| crystal | symmetry | case | theory | result |
|---|---|---|---|---|
| monoclinic Ga₂ZnCa₈ | C2/m, No. 12 | - | ML-r²SCAN | ε_2 at 2 eV excluding the intraband (Drude) term 14.3 |
| rhombohedral Y₄N₂S₃ | R-3, No. 148 | absolute temperature 300 K | ML-r2SCAN+rVV10 | mode-heat-capacity-weighted average anharmonic linewidth as a percentage of frequency 1.16 |
| monoclinic V₃La₂K₃O₁₂ | P2₁, No. 4 | - | ML-r2SCAN+SOC | coefficient α of the linear-in-k spin splitting in the conduction band 0.0603 eV Å |
| monoclinic Ag₂Sr₃Ba₄ | C2/m, No. 12 | - | ML-r²SCAN | net spin moment 0.026 μ_B/atom |
| orthorhombic thulium(III) sulfide | Pnma, No. 62 | - | ML-r2SCAN shifted to the HSE06 gap | α_direct at λ = 589 nm 1.1 per μm |
| monoclinic Pt₆Ag₅Pd | C2/m, No. 12 | - | ML-r²SCAN | ε_2 at 2 eV excluding the intraband (Drude) term 16.6 |
| triclinic Hf₃Mo₂O₁₁S | P-1, No. 2 | - | ML-r2SCAN+U | gap to the next-higher conduction band in the same spin channel 0.13 eV |
| cubic CrNa₃F₄ | Pm-3m, No. 221 | - | ML-r2SCAN+rVV10 | normalized volume derivative of the magnetic moment, (V/M)(dM/dV) 0.03 |